Estimated by a model fitted to DFT

zinc-blende GaAs (space group F-43m), vacancy of Ga next to interstitial K
functional: ML-predicted HSE
E_bind (positive if bound) for V_Ga^{1-} + K_i^{1+} ⇌ (V_Ga-K_i)^{0}: 0.76 eV

SnO2 (space group P42/mnm), vanadium migration by the interstitial mechanism, rutile, charge +2
functional: ML-r²SCAN
migration barrier: 1.03 eV

alpha-GaN, Li_Ga–La_Ga
functional: surrogate HSE
E_bind (positive if bound) for La_Ga^{1+} + Li_Ga^{0} ⇌ (La_Ga-Li_Ga)^{1+}: 1.59 eV

monoclinic Ga2O3, Sr_Ga–Sn_Ga
functional: estimated HSE
E_bind (positive if bound) for Sn_Ga^{1+} + Sr_Ga^{0} ⇌ (Sn_Ga-Sr_Ga)^{1+}: 0.11 eV

monoclinic HfO2 (space group P2_1/c), Si_O–Mg_Hf
functional: ML-HSE
E_bind (positive if bound) for Mg_Hf^{2-} + Si_O^{6+} ⇌ (Mg_Hf-Si_O)^{4+}: 4.28 eV

C-type Y2O3, N_O–Cl_O
functional: estimated HSE
E_bind (positive if bound) for Cl_O^{1+} + N_O^{4+} ⇌ (Cl_O-N_O)^{5+}: -0.53 eV

4H-SiC (space group P63mc), Nb on C's site next to interstitial F
functional: ML-HSE
remark: shallow levels aren't counted
(1+/0) charge transition level below the CBM: 2.3 eV

alpha-quartz GeO2 (space group P3121), C on Ge's site next to Cd on Ge's site
functional: surrogate HSE
E_bind (positive if bound) for C_Ge^{0} + Cd_Ge^{1-} ⇌ (C_Ge-Cd_Ge)^{1-}: 1.09 eV

InGaZnO4 (space group P2/m), Ge_Ga–Al_In, alloy in an ordered configuration
functional: estimated HSE
E_bind (positive if bound) for Al_In^{0} + Ge_Ga^{1+} ⇌ (Al_In-Ge_Ga)^{1+}: -0.01 eV

diamond cubic Si (space group Fd-3m), interstitial Co next to interstitial vanadium (V, which isn't a vacancy)
functional: surrogate HSE
remark: shallow levels aren't counted
(1+/0) charge transition level above the VBM: 0.75 eV

rhombohedral perovskite LaAlO3, Be_i–Si_La
functional: ML-estimated HSE
remark: shallow levels aren't counted
(1+/1-) charge transition level below the CBM: 0.6 eV

alpha-quartz SiO2 (space group P3221), Sr on Si's site next to interstitial Na
functional: ML-predicted HSE
E_bind (positive if bound) for neutral defects: 6.94 eV

sapphire (Al2O3), Na_Al–Cl_O
functional: estimated HSE
remark: shallow levels aren't counted
(0/1-) charge transition level above the VBM: 1.35 eV

w-AlN, Fe_Al–C_N
functional: ML-estimated HSE
E_bind (positive if bound) for C_N^{4+} + Fe_Al^{0} ⇌ (C_N-Fe_Al)^{4+}: 1.75 eV

diamond-cubic Ge (space group Fd-3m), In_Ge–Al_Ge
functional: ML-estimated HSE
remark: shallow levels aren't counted
(0/1-) charge transition level above the VBM: 0.15 eV

ZrO2 (space group P21/c), Zn migration by the interstitial mechanism, monoclinic, charge 0
functional: ML-r²SCAN
migration barrier: 2.18 eV

zinc-blende ZnTe, C_i migration, -1 charge state
functional: estimated HSE
migration barrier: 0.74 eV

cuprite Cu2O, Ti_i migration, +4 charge state
functional: ML-predicted HSE
migration barrier: 0.88 eV

HfZrO4 (space group Pc), Fe on Zr's site next to La on Hf's site, an ordered alloy
functional: ML-estimated HSE
remark: shallow levels aren't counted
(0/1-) charge transition level above the VBM: 1.03 eV